Machine-learning estimates (not first-principles results):

When amorphous titanium aluminum oxide (Al/(Ti+Al) = 0.32) is calculated with ML-r2SCAN with HSE06's shift (remark: a learned potential made the glass; this method failed a lab check), the predicted optical band gap E$_{g}$ from the Tauc plot is 4.10 eV.
We ran ML-r2SCAN on monoclinic C1 Cr2 Ni12 W1 (C2/c, no. 15) and found that its predicted band-gap energy is 0.00 eV.
When Ni2AsPO7 (Cm) is calculated with ML-r2SCAN, the formation energy from the elements is -1.66 eV/atom.
When Ag vacancy (v$_{\mathrm{Ag}}$) diffusion in tetragonal Ag2 Mg1 Si1 Te4 (I$\bar{4}$2m, no. 121) (ion charge: 1, path: the easiest) is calculated with ML-HSE06 on a learned potential's paths, the migration energy is 0.61 eV.
When trigonal Co4 Fe1 Mo1 (P3$_{1}$12, no. 151) is calculated with ML-r2SCAN, the formation energy from the elements is 0.09 eV/atom.
When triclinic Cd8 Hg2 Mn3 Te14 Ti1 (P$\bar{1}$, no. 2) is calculated with ML-r2SCAN and r2SCAN+rVV10, the total (electronic + ionic) dielectric constant is 12.6.
When orthorhombic B1 O1 V1 (Cmcm, no. 63) is calculated with ML-r2SCAN+rVV10, the shear elastic modulus is 128 GPa.
When Au$_{2}$Ga in contact with Si(100) is calculated with ML-r2SCAN with HSE06 band edges (remark: this method failed a lab check), the Schottky barrier Φ$_{n}$ is 0.69 eV.
When IrGa in contact with BeTe(001) is calculated with ML-r2SCAN, the interfacial energy is 0.79 J/m².
When the interface of Sr$_{0.5}$Pb$_{0.5}$Zr$_{0.25}$Hf$_{0.75}$O$_{3}$ with SrGeO$_{3}$ grown on NaTa$_{0.5}$Nb$_{0.5}$O$_{3}$(001) is calculated with an ML model of a dielectric-dependent hybrid with spin–orbit coupling (remark: this method failed a lab check), the valence band step from SrGeO$_{3}$ to Sr$_{0.5}$Pb$_{0.5}$Zr$_{0.25}$Hf$_{0.75}$O$_{3}$ is 0.91 eV.
When interstitial Zn in Y9AlGe3S21 (R3) is calculated with an ML model of the study of a defect (r2SCAN+rVV10, against HSE06's band edges) (remark: further charges may be stable), the energy of formation of the defect with the Fermi energy at the gap centre, in the growth limit that favours it is 1.55 eV.
We ran ML-r2SCAN with hybrid band edges on an a-Sn$_{0.8}$La$_{0.2}$O$_{1.9}$ gate dielectric on 1L MoS$_{2}$ (remark: a learned potential made the glass; this method failed a lab check) and found that its conduction band offset (Sn$_{0.8}$La$_{0.2}$O$_{1.9}$ relative to MoS$_{2}$) is -0.46 eV.